Surrogate-model predictions

FeNi3(110) on an YbIn(110) substrate / ML-r2SCAN+rVV10 / work of separation: 2.63 J m-2